Estimated by a model fitted to DFT

TbZn(100) on top of Ir(111); ML-predicted r2SCAN+rVV10; separation work 4.61 J/m2
YMg(100) on top of Pd7Se2(10-1); ML-predicted r2SCAN+rVV10; separation work 4.35 J/m2
NiB(010) on top of LiC(101); ML-predicted r2SCAN+rVV10 (remark: this method failed a lab check: work of separation); separation work 0.66 J/m2
HoS(100) on top of Sn(101); ML-predicted r2SCAN+rVV10; separation work 1.09 J/m2
Pm-3m ZrRu(100) on Pnma Sb2Se3(100); ML-predicted r2SCAN+rVV10 (remark: this method failed a lab check: work of separation); separation work 3.23 J/m2
TeO3(01-12) on top of MgTe2(100); ML-predicted r2SCAN+rVV10; separation work 1.98 J/m2
HfIr3(111) on top of AlN(11-20); ML-predicted r2SCAN+rVV10 (remark: this method failed a lab check: work of separation); separation work 2.88 J/m2
rhombohedral CuAlO2(01-12) on top of BiInO3(100); ML-predicted r2SCAN+rVV10; separation work 1.59 J/m2
CuPd(110) on CoSi(001) (FeSi structure); ML-predicted r2SCAN+rVV10 (remark: this method has passed no lab check, and failed one on pairs that react); ideal work of separation (W_sep) 3.63 J/m2
Pt3Te4(0001) on top of Ta3N5(001); ML-predicted r2SCAN+rVV10 (remark: this method failed a lab check: work of separation); separation work 0.72 J/m2
K(110) on top of In(110); ML-predicted r2SCAN+rVV10; separation work 0.78 J/m2
Sn(100) on top of PtGe(011); ML-predicted r2SCAN+rVV10; separation work 1.29 J/m2
Be(10-10) on top of Ru2B3(10-12); ML-predicted r2SCAN+rVV10; separation work 4.15 J/m2
hexagonal Co(10-10) on top of TiAlN2(001) [rock salt (100)]; ML-predicted r2SCAN+rVV10; separation work 3.14 J/m2
VIr3(100) on top of Y2MoO6(100); ML-predicted r2SCAN+rVV10 (remark: this method failed a lab check: work of separation); separation work 2.77 J/m2
monoclinic MoO2(100) on top of MgMoN2(0001); ML-predicted r2SCAN+rVV10 (remark: this method failed a lab check: work of separation); separation work 2.61 J/m2